crystal  symmetry  case  method  remark  result
BiMo2O7  P2_1/m  -  ML-DFT (r2SCAN)  -  Debye temperature of the mean phonon frequency 688 K
Cu5Au3S4  P1  -  ML-DFT (r2SCAN)  -  mean sound speed 1.52 km/s
La3Yb5Pr2Te15  R-3m  -  ML-DFT (r2SCAN)  probably metallic, and in good metals electrons carry most of the heat  minimum lattice thermal conductivity 0.332 W/(m K)
TiSi2N4  R-3m  neutral N vacancy  ML-DFT (r2SCAN)  -  change of the net moment by a vacancy 0.015 μB
Na2PbF4  Pbam  -  ML-r2SCAN shifted to the HSE06 gap + SOC  -  refractive index at 589 nm (along c) 1.64
monoclinic SrNb2O6(010) on rock-salt HoN(100)  -  -  ML-r2SCAN+rVV10  -  shortest distance across 2.18 Å
P2/c ZnWO4(010) on P63/mmc CaMnO3(11-20)  -  -  ML-r2SCAN+rVV10  -  interface dipole 0.39 eV
Ru6AlAs2  C2/m  -  ML-DFT (r2SCAN)  -  daylight through a 10 nm film 14.2 %
CsAg2VS4  I4/m  -  ML-r2SCAN+rVV10  -  hole mass (in the ab plane) 0.93 m_e
Sc5Ge3O  P63/mcm  -  ML-DFT (r2SCAN)  -  absorption of a small sphere in water (400 to 700 nm) 13.3 μm²/μm³
C32H28CaO14PbSe4  C2/m  (010) surface  ML-r2SCAN+rVV10  -  estimated gap at face 1.98 eV
Ba3Zn4Pd2  C2/m  -  ML-DFT (r2SCAN)  -  interband ε2 (1 eV) 29.3
ZnSiHgSe2S2  P-1  -  ML-DFT (r2SCAN)  -  net moment 0.000 μB/atom
PdInPt  C2/m  -  ML-DFT (r2SCAN)  -  reflectance (550 nm) 57.1 %
Ba2SrMg3S6O24  I-4  -  ML-r2SCAN+U and HSE06  -  birefringence 0.009
NiFe5O9  P-1  -  ML-r2SCAN+U  -  lead of parallel spins over the best other order -193 meV per magnetic atom